Machine-learning estimates, not calculations

YZn (100)/ZnGeAs2 (100)
functional: ML-estimated r2SCAN+rVV10
remark: this method failed a lab check: work of separation
W_sep: 2.6 J/m²

TiB (001)/ZrAl3 (001)
functional: ML-estimated r2SCAN+rVV10
W_sep: 3.46 J/m²

Mo2N (001)/ZnIn2Te4 (100)
functional: ML-estimated r2SCAN+rVV10
remark: this method failed a lab check: work of separation
W_sep: 1.65 J/m²

TlBr (110)/TiS3 (10-1)
functional: ML-estimated r2SCAN+rVV10
W_sep: 0.37 J/m²

Ir (111)–Si-terminated RuSi (111) interface
functional: ML-estimated r2SCAN+rVV10
remark: this method has passed no lab check, and failed one on pairs that react
W_sep: 4.34 J/m²

RuO2 (100)/BeSe (110)
functional: ML-estimated r2SCAN+rVV10
remark: this method failed a lab check: work of separation
W_sep: 1.24 J/m²

Pt3Sn (111)–ZrC (110) interface
functional: ML-estimated r2SCAN+rVV10
remark: this method has passed no lab check, and failed one on pairs that react
W_sep: 3.88 J/m²

TbHg (100)/Sr (10-11)
functional: ML-estimated r2SCAN+rVV10
W_sep: 1.43 J/m²